ML-r²SCAN+rVV10 predicts that TcMoBr$_7$ in P2$_1$/m has an energy separation to the next conduction band of the same spin of 0.01 eV. ML-r2SCAN gives Sr$_3$Si$_9$Ni$_2$Ge$_2$ in P4mm a 550 nm reflectance of 53.6 %. ML-r2SCAN gives In$_2$TiO$_5$ (indium titanate) in Cmcm a vibrational contribution to the free energy at 298 K of 37 meV atom⁻¹. ML-r2SCAN predicts that CaSSe$_3$ in Pnma (temp. 300 K) has a median mean free path of heat carriers of 7.1 nm.